Machine-learning estimates, not calculations

Q: What does surrogate r2SCAN+rVV10 give for Ta₂O₅(100) with a SiO₂(101) (P4₁2₁2) overlayer?
A: The W_sep is 2.1 J m-2.

Q: What does surrogate r2SCAN+rVV10 give for Pnma Cs2S(100) on Fm-3m MgS(100)?
A: The W_sep is 0.3 J m-2.

Q: What does surrogate r2SCAN+rVV10 give for ZrGe₂(010) with a VNi₃(001) overlayer?
A: The W_sep is 3.9 J m-2.

Task: estimate the surrogate r2SCAN+rVV10 result for Mg(0001) deposited on rhombohedral perovskite-type LaAlO₃(101̄0) (remark: this method failed a lab check: a work of adhesion's change between two substrates).
Answer: W_sep 0.9 J m-2

Q: What does surrogate r2SCAN+rVV10 give for Nb₂AlC(101̄0) with a TmIn₃(100) overlayer?
A: The W_sep is 2.1 J m-2.

Task: estimate the surrogate r2SCAN+rVV10 result for Sc₂O₂S(0001) with a RuO₂(110) overlayer (remark: this method failed a lab check: work of separation).
Answer: W_sep 0.9 J m-2

Q: What does surrogate r2SCAN+rVV10 give for RbHoSe₂(101̄4) with a Pt₃Si(110) overlayer (remark: this method failed a lab check: work of separation)?
A: The W_sep is 1.2 J m-2.

Q: What does surrogate r2SCAN+rVV10 give for P-6m2 TaN(10-10) on Fm-3m NbC(100)?
A: The W_sep is 1.1 J m-2.